## magnesium aluminate (MgAl<sub>2</sub>O<sub>4</sub>) [No. 2], migration of the O vacancy, ion charge: -2, path: the easiest
ML-HSE06 on a learned potential's paths results
E<sub>mig</sub>: 1.15 eV

## Pn-3m Cu2O(110) on Fm-3m Rb2SnCl6(100)
ML-r2SCAN+rVV10 results
remark: this method failed a lab check
work of separation W<sub>sep</sub>: 0.58 J m-2